ML-r2SCAN+rVV10 predicts that K₁₀Tc₅Br₁₂Cl₁₀F₈ [#20] has a predicted electronic band gap of 1.67 eV.